These calculated values have been blurred a little, so none is exact.

We consider phosphorene on Mo0.5W0.5Se2, for which the approximate r2SCAN+rVV10 with HSE06 band edges electron barrier from the lower sheet into the upper is -0.1 eV.
Applied to wide sample 6 of the Si/amorphous Ti0.50Si0.50 interface with Sb in place of Si at site 5 of layer 1 (surrounded by 1 Ti and 4 Si), approximate HSE06+SOC gives the segregation energy from the bulk as about -0.7 eV.
Next is Ru migration by the interstitial mechanism in SrTiO3 (I4/mcm, tetragonal, charge +4, unpaired electrons: 2) (remark: The search reached its limit of time before it had tried every likely hop, so a lower path is likelier than usual; The test that the top is a first-order saddle didn't settle), where approximate hybrid DFT (HSE06) puts the migration barrier (in all three dimensions) at 0.9 eV.
For the transition level above valence band (-1/-2) for a defect pair of a nitrogen substitutional on oxygen and a chlorine substitutional on oxygen in m-O2Zr (remark: at or just beyond a band edge in HSE06), the approximate PBE0 value is about 5.68 eV.
Question: For a defect pair of a hafnium substitutional on aluminum and a hafnium substitutional on aluminum in alpha-Al2O3 (R-3c) (remark: some electrons of Hf_Al–Hf_Al(-3) may be the host's own; some electrons of Hf_Al(-2) may be the host's own), what is the binding energy (positive if they attract) (Fermi level at the conduction band's bottom) in approximate hybrid DFT (HSE06)? Answer: about 1.9 eV.
The predicted segregation energy (from the interior of Si) for Pb in place of Ge or Si at the interface of Si0.75Ge0.25 on Si(110) (0.6×10¹⁴ per cm²) (remark: the alloy is an ordered stand-in), using approximate DFT (r2SCAN), is -0.03 eV.
